Surrogate-model predictions

ML-predicted HSE06 predicts that the Ga_Hf substitutional defect with Be occupying one Zr site as its nearest neighbour in HfZrO4 [Pc] (an ordered alloy) has an equilibrium binding energy at the conduction band's bottom of -0.3 eV.

ML-predicted HSE06 gives the nearest-neighbour pair of As occupying one Si site and Y at a site normally held by Si in α-quartz SiO2 a binding energy associated with As_Si(+1) + Y_Si(0) → As_Si–Y_Si(+1) of 0.75 eV.

surrogate HSE06 gives N at an interstitial site as a nearest neighbour of one Te atom in place of a host O atom in litharge-type SnO a binding energy with the Fermi level at the valence band's top of 0.11 eV.

ML-HSE06 predicts that the 1NN complex of an extra Cu atom between lattice sites with the V_B defect in bulk hexagonal BN has a pair binding energy at total charge -2 of 5.76 eV.

ML-HSE06 predicts that a vacant zinc site beside a phosphorus atom occupying a zinc site in InGaZnO4 [P2/m] (an ordered alloy) has a complex binding energy, P_Zn(+3) + v_Zn(0) → P_Zn–v_Zn(+3) of 0.78 eV.

estimated DFT-HSE06 gives a defect pair of Na at an interstitial site and vanadium at an interstitial site in sinoite (disilicon dinitride oxide) a binding energy (positive if they attract) (between neutral defects) of 2.29 eV.

ML-predicted HSE06 gives Y occupying one La site as a nearest neighbour of Sn on the La sublattice in rhombohedral LaAlO3 a binding energy (positive if they attract) (between neutral defects) of 0 eV.

ML-HSE06 gives a single O interstitial and a single Ti atom replacing C side by side in 4H-SiC [P63mc] a binding energy for E_F pinned at the valence band's top of 1.63 eV.

ML-predicted HSE06 gives the Te_C substitutional defect in the first coordination shell of As substituting for C in C [Fd-3m] a E_B (neutral) of 0.99 eV.

ML-predicted HSE06 gives Cl on P's site next to Ge on Ga's site in zinc-blende GaP a binding energy of the pair in charge state +1 of 0.62 eV.

ML-predicted HSE06 gives one Ba atom in place of a host Zr atom with substitutional Si on the Zr site as its nearest neighbour in monoclinic ZrO2 a binding energy (attraction positive) for Ba_Zr(-2) + Si_Zr(0) → Ba_Zr–Si_Zr(-2) of 1.19 eV.

ML-predicted HSE06 predicts that substitutional barium on the aluminum sublattice next to yttrium in place of one aluminum atom in α-Al2O3 has a binding energy (positive if they attract) (Ba_Al(+1) + Y_Al(0) → Ba_Al–Y_Al(+1)) of 0.46 eV.